ML-DFT (r2SCAN) gives a (110)-oriented surface of Mg2TiO4 (magnesium orthotitanate) (I-42d, no. 122) an IP of 7.36 eV.

ML-r2SCAN+U gives a (3-2-12)-oriented surface of CaNi11Ge7O29 (R-3, no. 148) an IP of 6.33 eV.